Within ML-DFT (r2SCAN), rhombohedral Ca2NbCr9(0001) surface (space group #166) is found to have a F adsorption energy (r2SCAN) of -2.67 eV.
monoclinic K3Ca2MoO6(001) surface (space group #12) was studied in ML-DFT (r2SCAN), where its O adsorption energy (r2SCAN) equals 0.09 eV.
monoclinic SrCu2Sb2(010) surface (space group #12) was studied in ML-RPBE, where its *CO adsorption energy ΔE from RPBE equals -0.56 eV.
Within ML-RPBE, orthorhombic Ti2Pt3Ag(100) surface (space group #57) is found to have a *OH adsorption energy ΔE from RPBE of -1.10 eV.
Within ML-RPBE, tetragonal YPd5Bi2(101) surface (space group #139) is found to have a *OH adsorption energy ΔE from RPBE of -0.28 eV.
Within ML-RPBE, cubic MgSr3Rh4Te4(211) surface (space group #215) is found to have a RPBE adsorption energy of H of -0.47 eV.
Within ML-DFT (r2SCAN), orthorhombic GeRh4Zn3(100) surface (space group #59) is found to have a S adsorption energy (r2SCAN) of -1.68 eV.
monoclinic Pt8Au3(112) surface (space group #12) was studied in ML-DFT (r2SCAN), where its H adsorption energy (r2SCAN) equals -0.65 eV.
spinel MgY2Te4(111) surface was studied in an ML model of the study of adsorption in HSE06 (starting from r2SCAN+rVV10's structures), where its E_ads of CO (HSE06) equals -0.60 eV.
Within an ML model of the study of adsorption in HSE06+D4 (starting from r2SCAN's structures), the (001) surface of NiPGa (space group C2/m) is found to have a H* adsorption energy ΔE_ads (hybrid DFT, HSE06+D4) of -0.25 eV.
Within an ML model of the study of adsorption in HSE06 (starting from r2SCAN+rVV10's structures), monoclinic Y3Zn2Ge4(201) surface (space group #12) is found to have a S adsorption energy (HSE06) of -1.85 eV.
orthorhombic V3RuRh4(010) surface (space group #38) was studied in ML-DFT (r2SCAN), where its F adsorption energy (r2SCAN) equals -1.74 eV.
hexagonal Zr2AsSe(10-10) surface (space group #194) was studied in ML-RPBE, where its RPBE adsorption energy of N equals -0.83 eV.
Within ML-DFT (r2SCAN), the (010) surface of La7Rh4Pd (space group Cm) is found to have a H adsorption energy (r2SCAN) of -0.76 eV.
tetragonal Ir6ZnSi5(001) surface (space group #123) was studied in ML-BEEF-vdW, on RPBE's structures, where its CO adsorption energy (BEEF-vdW) equals -0.56 eV.
Within ML-DFT (r2SCAN), trigonal BaLaRh2Sb2(10-10) surface (space group #164) is found to have a H2O adsorption energy (r2SCAN) of -0.85 eV.
tetragonal pentamolybdenum trisilicide(001) surface (space group #140) was studied in ML-DFT (r2SCAN), where its S adsorption energy (r2SCAN) equals -2.67 eV.
monoclinic ScSiAg5B3Pt6(111) surface (space group #14) was studied in ML-DFT (r2SCAN), where its H adsorption energy (r2SCAN) equals -0.54 eV.
Within ML-RPBE, orthorhombic YRuB4(041) surface (space group #55) is found to have a RPBE adsorption energy of S of -2.10 eV.
cubic MgNiAs(210) surface (space group #216) was studied in an ML model of the study of adsorption in HSE06+D4 (starting from r2SCAN's structures), where its ΔE_ads(CO) at the HSE06-D4 level equals -2.00 eV.
Within an ML model of the study of adsorption in HSE06+D4 (starting from r2SCAN's structures), monoclinic TiTc3Sb(001) surface (space group #11) is found to have a ΔE_ads(HCOO) at the HSE06-D4 level of -2.18 eV.
hexagonal Ta9Se11(10-10) surface (space group #176) was studied in ML-DFT (r2SCAN), where its H adsorption energy (r2SCAN) equals -1.35 eV.
cubic Sc2MoZn(110) surface (space group #225) was studied in an ML model of the study of adsorption in HSE06+D4 (starting from r2SCAN's structures), where its ΔE_ads(CO) at the HSE06-D4 level equals -3.09 eV.
orthorhombic TiVRh2(001) surface (space group #71) was studied in an ML model of the study of adsorption in HSE06 (starting from r2SCAN's structures), where its E_ads of CH3 (HSE06) equals 0.07 eV.
Within ML-DFT (r2SCAN), rhombohedral Cu2MnTi3S8(0001) surface (space group #166) is found to have a S adsorption energy (r2SCAN) of -0.01 eV.
Within ML-RPBE, the (111) surface of CaPt8Cu22Zn (space group P4/mmm) is found to have a RPBE adsorption energy of H of -0.48 eV.
monoclinic Gd2FeCrO6(111) surface (space group #14) was studied in an ML model of the study of adsorption in HSE06+D4 (starting from r2SCAN's structures), where its O* adsorption energy ΔE_ads (hybrid DFT, HSE06+D4) equals 1.32 eV.
Within an ML model of the study of adsorption in HSE06+D4 (starting from r2SCAN's structures), rhombohedral CrMnFeAl(11-20) surface (space group #160) is found to have a F* adsorption energy ΔE_ads (hybrid DFT, HSE06+D4) of -1.48 eV.
orthorhombic BaLaZnS3(101) surface (space group #62) was studied in ML-RPBE, where its *OH adsorption energy ΔE from RPBE equals -1.59 eV.
monoclinic ScHf4N6(100) surface (space group #12) was studied in an ML model of the study of adsorption in HSE06 (starting from r2SCAN's structures), where its Cl adsorption energy (HSE06) equals -2.30 eV.
orthorhombic LaAl(010) surface (space group #63) was studied in ML-RPBE, where its *OH adsorption energy ΔE from RPBE equals -1.57 eV.
Within ML-RPBE, orthorhombic La3Al7(010) surface (space group #63) is found to have a *OH adsorption energy ΔE from RPBE of -1.47 eV.